Machine-learning estimates for real and hypothetical materials (not first-principles results):

P21/m Pt6Si5(001) on I-4 ZnIn2Se4(100) | ML-r2SCAN+rVV10 (remark: this method failed a lab check) | work of separation: 1.24 J/m²
FeMo5 in Cmmm, (131) surface | ML-r²SCAN | adsorption energy of H by r2SCAN: -0.91 eV
phase I of CsNO3 | ML-r2SCAN0 | predicted band gap: 6.70 eV
cubic MgSe2(100) on top of hexagonal MoTe2(0001) | ML-r2SCAN+rVV10 (remark: this method failed a lab check) | work of separation: 0.29 J/m²
amorphous La64Si30Nb6 oxide | ML-HSE06 (remark: a learned potential made the glass) | predicted gap with tail states: 5.19 eV
orthorhombic Cu2LiFr2Cl8 in I222 | ML-HSE06 | predicted band gap: 0.61 eV
CsMnF4·H2O in C2/c | ML-HSE06 | electronic permittivity: 2.20
triclinic In4Sn3O12(01-1) on top of cubic InP(111)B | ML-r2SCAN+rVV10 (remark: this method failed a lab check) | work of separation: 1.35 J/m²
VPt deposited on GaAs(110) | ML-r2SCAN with HSE06 band edges (remark: this method failed a lab check) | electron barrier: 0.61 eV
Lu2CaTiO6 in P21/c | ML-r²SCAN | predicted band gap: 3.62 eV
rhombohedral V5Zr2C4N3 (01-18) surface in R-3m | ML-r²SCAN | work function: 3.49 eV
orthorhombic Lu4Gd2Sr3F24 in Cmce | ML-HSE06 | energy of formation: -3.92 eV per atom